{"formula": "Si1−xGex (x = 0.875)/Si0.59375Ge0.28125Sn0.125, (001) orientation, at the in-plane lattice constant of Si0.4375Ge0.5625", "xc": "ML-HSE06+SOC", "remark": "this method failed a lab check", "VBM of Si0.125Ge0.875 relative to Si0.59375Ge0.28125Sn0.125 [eV]": 0.20}
{"formula": "In0.125Ga0.875As/ZnS0.625Te0.375 on AlAs(001)", "xc": "ML-HSE06+SOC", "remark": "this method failed a lab check", "VBM of In0.125Ga0.875As relative to ZnS0.625Te0.375 [eV]": 0.51}